None of the values below was calculated or measured; each is a machine-learned estimate of what the named method would yield. Some random noise has been added.

Surrogate hybrid DFT (HSE06) predicts the binding energy (positive if they attract) (between neutral defects) for Br on As's site next to Ca on B's site in cubic BAs (F-43m) to be about 3.0 eV.
For substitutional lanthanum on the strontium site paired with copper in an interstitial position in antiferrodistortive TiSrO3, we find the surrogate hybrid DFT (HSE06) binding energy of the complex (neutral pair from neutral constituents, > 0 is attractive) to be 0.85 eV.
The surrogate hybrid DFT (HSE06) data give the binding energy (positive if they attract) (between neutral defects) for a S–Pt defect pair (S_P–Pt_i) in indium(III) phosphide (InP) as 0.2 eV.
Our surrogate hybrid DFT (HSE06) estimate of the pair binding energy (neutral defects, positive if bound) for a Pt-for-Hf substitution next to an interstitial Cr atom in HfZrO4 (Pc, ordered arrangement of the alloy atoms) is 6.2 eV.
For reference, the surrogate hybrid DFT (HSE06) binding energy E$_{b}$ (neutral pair from neutral constituents, energy cost of separating the pair) for the $\mathrm{Nb_{i}}$-$\mathrm{Mn_{i}}$ complex in zinc blende GaAs (F$\bar{4}$3m, #216) is 2.0 eV.
For reference, the surrogate hybrid DFT (HSE06) binding energy Eb (positive = bound) for neutral pair from neutral constituents for a defect pair of zirconium incorporated on the gallium sublattice and hydrogen at an interstitial site (Zr(Ga)–Hᵢ) in wurtzite GaN (P6₃mc) is 1.06 eV.
